| crystal | symmetry | system | theory | remark | result |
|---|---|---|---|---|---|
| glassy As-Se-Ge (31 at.% Se and 20 at.% Ge, balance As) | - | - | ML-r²SCAN+D3 | a learned potential made the glass | estimated electronic gap not counting tail states 1.39 eV |
| AlSc2Mg | Immm | - | ML-r²SCAN | - | plasma frequency 3.44 eV |
| LiYF4(101)/RuAl(110) interface | - | - | ML-r²SCAN+rVV10 with HSE06 band edges | - | φBn 4.02 eV |
| SnZnAl3Mn3 | R3m | Al vacancy migration, path: the easiest | ML-r²SCAN on a learned potential's paths | - | migration energy barrier 0.68 eV |
| SrN2H6I2 | Aem2 | - | ML-r²SCAN | - | shear modulus μ 6.9 GPa |
| PtK3H5 | P4/mbm | - | ML-r²SCAN | without LO-TO splitting | highest-frequency Γ mode without LO–TO splitting 2104 cm-1 |
| Sn4CS3 | Cmmm | - | ML-r²SCAN | - | bulk modulus K 65 GPa |
| TiN4H8Cl2 | C2/m | - | ML-r²SCAN+rVV10 | - | electron effective mass 7.7 m_e |
| TiSi-terminated Ti5Si3(10−11)/Ir(001) interface | - | - | ML-r²SCAN+rVV10 | this method failed a lab check | ideal work of separation 5.51 J m⁻² |
| InGaAs2 with an a-Nb0.9Ti0.1O2.45 overlayer | - | - | ML-r²SCAN with hybrid band edges | a learned potential made the glass; this method failed a lab check | ΔEc (Nb0.9Ti0.1O2.45 relative to InGaAs2) 1.41 eV |
| monolayer SnO on HfTe2 | - | - | ML-r²SCAN+rVV10 | - | ideal work of separation (unrelaxed) 0.20 J m⁻² |
| AgBS2(1 1 0) surface | I-42d | - | ML-r²SCAN | - | ionisation energy 5.91 eV |
| CoFe14Mo(0 1 0) surface | Cmmm | - | ML-r²SCAN | - | CO adsorption energy (r2SCAN) -2.08 eV |
| GdZr6NbO16 | P1 | - | ML-r²SCAN+rVV10 | - | estimated electronic band gap 3.66 eV |
| Fe4Eu4MgBa7O24(1 1 -1) surface | Cm | - | ML-r²SCAN | - | surface formation energy 0.87 J m⁻² |
| Si with an a-Si0.8Mg0.2O1.8 overlayer | - | - | ML-r²SCAN with hybrid band edges | a learned potential made the glass; this method failed a lab check | ΔEc (Si0.8Mg0.2O1.8 relative to Si) 2.69 eV |
| PdSi(111)/Sr(001) interface | - | - | ML-r²SCAN+rVV10 | this method failed a lab check | ideal work of separation 2.08 J m⁻² |
| RbNbSe2 | Pnma | La on Nb's site | ML-r²SCAN+rVV10 with HSE06 band edges | further charges may be stable | (1+/0) donor level above the valence band 0.25 eV |
| In3AlO6 | R-3 | In on Al's site, in the growth that favours it most | ML-r²SCAN with HSE06 band edges | further charges may be stable | formation energy for EF in the middle of the band gap 0.41 eV |
| CaTi(PO4)2 | C2/m | at 300 K | ML-r²SCAN | - | phonon thermal conductivity of the isotopically pure crystal 3.8 W/mK |
| Na2USe2O10 | C2/m | - | ML-r²SCAN | - | mh 7.5 m_e |
| Au | Fm-3m | dilute Ir solute | ML-r²SCAN | - | solution enthalpy referenced to the pure solute element 1.30 eV |
| BaO-terminated BaSnO3(001)/TiN(001) interface | - | - | ML-r²SCAN+rVV10 | this method failed a lab check | ideal work of separation 0.70 J m⁻² |
| WSi2(101) [I4/mmm]/GeAsSe(001) [Pnna] stack | - | - | ML-r²SCAN+rVV10 with HSE06 band edges | this method failed a lab check | φBn 0.95 eV |
| a-Al2O3–AuLa interface | - | - | ML-r²SCAN | a learned potential made the glass; this method failed a lab check | effective gate work function φm,eff 3.43 eV |
| TaLi7O6 | R3 | Ni incorporated on the Li sublattice | ML-DD-RSH-CAM | further charges may be stable | (1+/0) donor level above the valence band 5.53 eV |
| glassy tantalum aluminum silicon oxide (Ta0.63Al0.23Si0.14O2.2) | - | - | ML-r²SCAN+rVV10 | a learned potential made the glass | gravimetric density 6.03 g/cm³ |
| InMn2ScAs2O2(1 3 0) surface | Cmc2_1 | from the bulk band edges | ML-r²SCAN | - | ionisation energy 4.43 eV |
| Ga4Ru2Li3 | P-3m1 | - | ML-r²SCAN | - | bulk resistivity at room temperature 25.2 μΩ cm |
| Sr2B3C2 | Cmmm | - | ML-r²SCAN | - | ΔEf -0.28 eV per atom |
| Pt5CoGa2 | I4/mcm | (213) surface | ML-r²SCAN | - | workfunction 4.96 eV |
| C20H12O5Sn | P-1 | - | ML-r²SCAN+rVV10 | - | ΔEf -0.20 eV per atom |